Surrogate-model predictions for known or invented materials (not simulated directly):

Calculations on amorphous Si2Nb2O9 on InAs with ML-r2SCAN with hybrid band edges (remark: a learned potential made the glass; this method failed a lab check) yield a conduction band discontinuity (insulator relative to the semiconductor) of 2.54 eV.